Estimates for ideal, clean interfaces

We ran ML-estimated r2SCAN+rVV10 on a Fe(110) coating on Re-terminated ReB2(0001) (rhenium diboride structure) (remark: this method has passed no lab check, and failed one on pairs that react) and found that its work of separation (WoS) is 5.41 J/m².

When orthorhombic Nb2C(100)/rhombohedral MnTiO3(0001) is calculated with ML-estimated r2SCAN+rVV10 (remark: this method failed a lab check: work of separation), the work of interfacial separation is 2.55 J/m².

We ran ML-estimated r2SCAN+rVV10 on orthorhombic Y3Ge5(010)/monoclinic YNbO4(010) (remark: this method failed a lab check: work of separation) and found that its work of interfacial separation is 1.01 J/m².

When Pmmn Cu3Sn(100) on P63/mmc Zr(0001) is calculated with ML-estimated r2SCAN+rVV10, the work of interfacial separation is 3.3 J/m².

We ran ML-estimated r2SCAN+rVV10 on P63/mmc Ru(10-10) on P63/mmc PtSn(10-11) and found that its work of interfacial separation is 3.43 J/m².

We ran ML-estimated r2SCAN+rVV10 on cubic YH2(111)/hexagonal MoTe2(0001) (remark: this method failed a lab check: work of separation) and found that its work of interfacial separation is 0.76 J/m².

When P-43m Cu3VS4(100) on Pa-3 SrN2O6(100) is calculated with ML-estimated r2SCAN+rVV10, the work of interfacial separation is 0.45 J/m².

We ran ML-estimated r2SCAN+rVV10 on orthorhombic Cu3Sn(021)/tetragonal AgGaSe2(110) (remark: this method failed a lab check: work of separation) and found that its work of interfacial separation is 1.01 J/m².